Estimates for ideal, clean interfaces

Cr(110) bonded to Mo<sub>2</sub>N(101) (anti-anatase type)
functional: ML-predicted r²SCAN+rVV10
remark: this method has passed no lab check, and failed one on pairs that react
W<sub>sep</sub>: 4.6 J/m2

hexagonal NbN(10-10) covered by orthorhombic AuSn<sub>4</sub>(010)
functional: ML-predicted r²SCAN+rVV10
W<sub>sep</sub>: 1.2 J/m2

rhombohedral BiFeO<sub>3</sub>(11-20) covered by tetragonal Cr<sub>5</sub>B<sub>3</sub>(101)
functional: ML-predicted r²SCAN+rVV10
remark: this method failed a lab check: work of separation
W<sub>sep</sub>: 3.5 J/m2

perovskite GdGaO<sub>3</sub>(110) covered by hexagonal Mg(0001)
functional: ML-predicted r²SCAN+rVV10
remark: this method failed a lab check: work of separation
W<sub>sep</sub>: 1.2 J/m2

tetragonal CaMoO<sub>4</sub>(001) covered by TiO<sub>2</sub>(112) (I4<sub>1</sub>/amd)
functional: ML-predicted r²SCAN+rVV10
W<sub>sep</sub>: 1.6 J/m2

rosiaite-type PbSb<sub>2</sub>O<sub>6</sub>(11-20) covered by tetragonal GeO<sub>2</sub>(101)
functional: ML-predicted r²SCAN+rVV10
W<sub>sep</sub>: 1.2 J/m2

P63/mmc Er(10-10) on P4/nmm LaSF(001)
functional: ML-predicted r²SCAN+rVV10
remark: this method failed a lab check: work of separation
W<sub>sep</sub>: 1.7 J/m2

hexagonal C(0001) covered by orthorhombic BaPd(010)
functional: ML-predicted r²SCAN+rVV10
W<sub>sep</sub>: 0.6 J/m2

Fm-3m ZrN(100) on C2/m NbSb2(20-1)
functional: ML-predicted r²SCAN+rVV10
W<sub>sep</sub>: 1.6 J/m2

cubic HfC(100) covered by orthorhombic CuTe(001)
functional: ML-predicted r²SCAN+rVV10
W<sub>sep</sub>: 0.8 J/m2

tetragonal BaTiO<sub>3</sub>(100) covered by rock-salt NdTe(100)
functional: ML-predicted r²SCAN+rVV10
remark: this method failed a lab check: work of separation
W<sub>sep</sub>: 1.4 J/m2

CuPd(110) bonded to B-terminated NbB<sub>2</sub>(0001) (aluminium diboride type)
functional: ML-predicted r²SCAN+rVV10
remark: this method has passed no lab check, and failed one on pairs that react
W<sub>sep</sub>: 3.7 J/m2

Fd-3m La2Sn2O7(100) on Fm-3m HoN(100)
functional: ML-predicted r²SCAN+rVV10
W<sub>sep</sub>: 1.5 J/m2

NiAs-type RhTe(10-10) covered by orthorhombic Fe<sub>3</sub>Al<sub>2</sub>Si<sub>4</sub>(010)
functional: ML-predicted r²SCAN+rVV10
W<sub>sep</sub>: 2.4 J/m2

Fd-3m ZrW2(110) on Fd-3m Ca2Ta2O7(110)
functional: ML-predicted r²SCAN+rVV10
remark: this method failed a lab check: work of separation
W<sub>sep</sub>: 1.8 J/m2

cubic PbSe(110) covered by monoclinic SrNb<sub>2</sub>O<sub>6</sub>(010)
functional: ML-predicted r²SCAN+rVV10
W<sub>sep</sub>: 0.6 J/m2